# Estimates from a network trained on simulations for possibly hypothetical materials (not first-principles results)

Formula  Space group  System  Method  Remark  Result
CsYSeS  P21/m  -  ML-r2SCANh  -  static permittivity 11.1
amorphous Zn-Al-In-Sn-O (cation ratio Zn:Al:In:Sn = 36:34:20:10)  -  -  ML-r2SCAN+rVV10  a learned potential made the glass  formation energy -2.21 eV/atom
SrMgCu2P2  Pnma, no. 62  native copper interstitial  ML-DD-RSH-CAM  further charges may be stable  transition level above valence band (+1/0) 0.49 eV
Cs2LiTl2AgCl6  C2, no. 5  -  ML-r2SCAN+rVV10  -  predicted band gap 3.38 eV
SrBi2ZrS6  C2/m  -  ML-r²SCAN  -  electronic permittivity by r2SCAN 7.89
Ta5Co2Sn5Ir3Ru2  P-1, no. 2  -  ML-r²SCAN  -  bulk modulus 196 GPa
La2ZnSn2Se5S3  C2/c, no. 15  S/Se site exchange, charge: 0  ML-r2SCAN+rVV10  -  energy to exchange two nearby atoms 0.04 eV
C2NbMo  Fm-3m, no. 225  -  ML-r²SCAN  -  plasma frequency 6.98 eV